Estimated by a model fitted to DFT

{"compound": "Si3N4", "space_group": "P63/m", "system": "Fe_i [+2], β-phase", "method": "ML-estimated HSE06", "migration barrier [eV]": 0.4}
{"compound": "quartz-type GeO2", "system": "interstitially diffusing C carrying total charge 0", "method": "ML-r2SCAN", "migration enthalpy [eV]": 2.38}
{"compound": "α-Al2O3", "system": "interstitial Ta atoms in the +3 charge state", "method": "estimated r2SCAN", "activation energy for migration [eV]": 3.44}
{"compound": "Ga2O3", "space_group": "C2/m", "system": "Ge(i) [0], β-phase", "method": "surrogate r2SCAN", "kinetic barrier to long-range diffusion [eV]": 0.53}
{"compound": "polar orthorhombic hafnium oxide", "system": "diffusion of interstitial vanadium, q=+1", "method": "surrogate r2SCAN", "migration barrier [eV]": 2.26}
{"compound": "BN", "space_group": "P63/mmc", "system": "interstitial potassium diffusion, hexagonal, charge +1", "method": "ML-HSE06", "migration enthalpy [eV]": 0.31}
{"compound": "cuprite Cu2O", "system": "diffusing Pd interstitials carrying total charge +2", "method": "surrogate r2SCAN", "migration barrier [eV]": 0.95}
{"compound": "MoS2", "system": "Cl_i in charge state +1, bulk 2H", "method": "estimated r2SCAN", "kinetic barrier to long-range diffusion [eV]": 0.75}
{"compound": "ZrO2", "system": "As_Zr + V_Zr complex, q = -3, monoclinic", "method": "surrogate r2SCAN", "migration barrier [eV]": 3.41}
{"compound": "Si2N2O", "system": "C in interstitial configuration carrying total charge +2, orthorhombic", "method": "ML-r2SCAN", "diffusion barrier [eV]": 1.33}
{"compound": "Nb", "system": "B(i), bcc", "method": "estimated r2SCAN", "migration enthalpy [eV]": 1.01}
{"compound": "InP", "space_group": "F-43m", "system": "Hf migration by the interstitial mechanism, zinc-blende, charge +1", "method": "estimated r2SCAN", "hopping barrier for long-range diffusion [eV]": 1.47}